## amorphous SiO$_2$–HfO$_2$ dielectric stack incorporating a layer of Na–Ho–O with cation fractions of 75% Na and 25% Ho
ML-DFT-r2SCAN results
remark: a learned potential made the glass; this method failed a lab check; the HfO2 is largely crystalline
threshold voltage shift ΔV$_{th}$: -1.347 V

## amorphous SiO$_2$–HfO$_2$ dielectric stack incorporating a layer of Cs–In–O with cation fractions of 75% Cs and 25% In
ML-DFT-r2SCAN results
remark: a learned potential made the glass; this method failed a lab check; the HfO2 is largely crystalline
threshold voltage shift ΔV$_{th}$: -1.819 V

## amorphous SiO$_2$–HfO$_2$ dielectric stack incorporating a layer of Ag–Tl–O with cation fractions of 50% Ag and 50% Tl
ML-DFT-r2SCAN results
remark: a learned potential made the glass; this method failed a lab check; the HfO2 is largely crystalline
threshold voltage shift ΔV$_{th}$: -1.009 V

## amorphous SiO$_2$–HfO$_2$ dielectric stack incorporating a layer of Ga–Ge–O with cation fractions of 75% Ga and 25% Ge
ML-DFT-r2SCAN results
remark: a learned potential made the glass; this method failed a lab check; the HfO2 is largely crystalline
threshold voltage shift ΔV$_{th}$: 0.111 V

## amorphous SiO$_2$–HfO$_2$ dielectric stack incorporating a layer of Gd–Sn–O with cation fractions of 50% Gd and 50% Sn
ML-DFT-r2SCAN results
remark: a learned potential made the glass; this method failed a lab check; the HfO2 is largely crystalline
threshold voltage shift ΔV$_{th}$: -0.231 V

## amorphous SiO$_2$/HfO$_2$ with a dipole layer of Pb oxide
ML-DFT-r2SCAN results
remark: a learned potential made the glass; this method failed a lab check; the HfO2 is largely crystalline
threshold voltage shift ΔV$_{th}$: -0.914 V

## amorphous SiO$_2$–HfO$_2$ dielectric stack incorporating a layer of Sm–P–O with cation fractions of 75% Sm and 25% P
ML-DFT-r2SCAN results
remark: a learned potential made the glass; this method failed a lab check; the HfO2 is largely crystalline
threshold voltage shift ΔV$_{th}$: -0.427 V

## amorphous SiO$_2$–HfO$_2$ dielectric stack incorporating a layer of Cs–La–O with cation fractions of 75% Cs and 25% La
ML-DFT-r2SCAN results
remark: a learned potential made the glass; this method failed a lab check; the HfO2 is largely crystalline
threshold voltage shift ΔV$_{th}$: -1.866 V